Estimated by a model fitted to DFT

{"compound": "polar orthorhombic HfO2", "system": "F_i defect immediately neighbouring the Mn_i defect", "method": "ML-HSE06", "remark": "shallow levels aren't counted", "thermodynamic +4/+3 level above the valence band [eV]": 0.88}
{"compound": "α-quartz SiO2", "space_group": "P3221", "system": "complex of Ca in place of one Si atom and F on the O site", "method": "ML-predicted HSE06", "remark": "shallow levels aren't counted", "thermodynamic 0/-1 level above the valence band [eV]": 2.09}
{"compound": "Ga2O3", "space_group": "C2/m", "system": "Sn migration by the interstitial mechanism, β-phase, charge 0", "method": "ML-predicted HSE06", "migration enthalpy [eV]": 0.67}
{"compound": "monoclinic ZrO2", "system": "As_O-Se_O complex", "method": "ML-HSE06", "remark": "shallow levels aren't counted", "ε(+7/+5) − E_V [eV]": 1.07}
{"compound": "SiGe", "system": "C_int with charge -2, ordered zinc-blende", "method": "ML-predicted r2SCAN", "rate-limiting migration barrier [eV]": 0.83}
{"compound": "wurtzite GaN", "system": "gallium atom at an interstitial site paired with interstitial sodium", "method": "estimated HSE06", "remark": "shallow levels aren't counted", "transition level above valence band (+4/+2) [eV]": 1.55}
{"compound": "2H-WS2", "space_group": "P63/mmc", "system": "Ta at a W site next to a Ti_W substitution", "method": "surrogate HSE06", "defect-pair binding energy for Ta_W(-1) + Ti_W(0) → Ta_W–Ti_W(-1) [eV]": -0.05}
{"compound": "HfZrO4", "space_group": "Pc", "system": "Ge-on-Zr substitution directly beside Se on the O sublattice, an ordered alloy", "method": "surrogate HSE06", "binding energy (positive if they attract) (Ge_Zr(0) + Se_O(+6) → Ge_Zr–Se_O(+6)) [eV]": 1.75}